Surrogate-model predictions

compound & case & functional & remark & transition level below conduction band (0/-1) [eV] \\
\hline
polar orthorhombic HfO2 & In on Hf's site next to Ta on Hf's site & ML-estimated HSE06 & shallow levels aren't counted & 1.22 \\